Formula & Space group & Theory & Result \\
\hline
Ba-Ni-Sn compound BaNiSn6 & #166 & ML-r²SCAN & G-modulus 21.5 GPa \\
lead yttrium titanium oxide (PbY4Ti3O14) & #166 & ML-HSE & optical permittivity ε_opt 4.70 \\